Machine-learning estimates, not calculations

P migration by the interstitial mechanism in SiC [F-43m] (3C, charge +2) was studied in surrogate r²SCAN, where its migration barrier equals 2.16 eV.